Please note that all values here are machine-learned estimates of the indicated method's results, not actual calculations or measurements. Some random noise has been added.

System: Mg on Ge's site next to O on Ge's site in diamond-cubic Ge (Fd-3m); functional: ML-predicted hybrid DFT (HSE06); pair binding energy for neutral pair from neutral constituents (> 0 is attractive): about 2.4 eV.
If ML-predicted hybrid DFT (HSE06) is used for the arsenic-antimony pair (As_Si–Sb_Si) in Si, the resulting binding energy (positive if bound) for neutral defects is about 0.0 eV.
For a system consisting of a P-on-Si substitution next to an Ag-on-Si substitution in zinc-blende SiGe (modeled as an ordered alloy), the ML-predicted hybrid DFT (HSE06) pair binding energy for neutral defects (> 0 is attractive) is 1.2 eV.
With the ML-predicted hybrid DFT (HSE06) functional, the interstitial trapping energy (energy before capture minus energy after, neutral charge states throughout) for one Cl atom in an interstitial position bound to the As4V complex in diamond-cubic Ge (Fd-3m) works out to about 1.4 eV.
When a defect pair of an interstitial O atom and a Bi-for-Ge substitution in zinc-blende SiGe (ordered arrangement of the alloy atoms) is treated with ML-predicted hybrid DFT (HSE06), the pair binding energy (neutral defects, positive = bound) is 0.5 eV.
Estimated attachment energy (one extra neutral interstitial joining a neutral cluster, positive if bound) for a single vanadium interstitial trapped by a cluster of four C substituted next to a vacancy in diamond-cubic Ge (Fd-3m) (ML-predicted hybrid DFT (HSE06)): 4.5 eV.
With exchange and correlation described by ML-predicted hybrid DFT (HSE06), the binding energy (positive if they attract) (between neutral defects) for a pair made of O on the Si site and Y on the Ge site in zinc-blende Si0.5Ge0.5 (F-43m, an ordered alloy) is 3.9 eV.
Checked the ML-predicted hybrid DFT (HSE06) E_b (neutral pair from neutral constituents, energy cost of separating the pair) for the (Au(Ge) + Y(Ge)) complex in zincblende Si0.5Ge0.5 (F-43m, alloy with ordered site occupancy) and got about 1.4 eV.
